Approximate values from a learned model for real and hypothetical materials (not first-principles results):

Formula & Space group & Case & Functional & Result \\
\hline
BaLu2S4 & Cmcm & - & ML-r2SCAN & predicted band gap 1.64 eV \\
KNTeF$_{4}$ & P2$_{1}$ & - & ML-HSE06 & predicted band gap 5.20 eV \\
Pd$_{2}$GaSb & Pmn2$_{1}$ & (110)-oriented surface & ML-r2SCAN & surface energy 0.91 J/m2 \\
Ca$_{2}$Ir$_{2}$Al & C2/c & Ca vacancy migration, path: the easiest & ML-r²SCAN on a learned potential's paths & migration barrier 0.79 eV \\